These calculated values have been blurred a little, so none is exact

approximate HSE06 gives N occupying one O site with the O monovacancy as its nearest neighbour in monoclinic HfO2 (remark: N_O–v_O(+6) may not be converged) a reaction energy gain for N_O(+4) + v_O(+2) → N_O–v_O(+6) of -1.2 eV.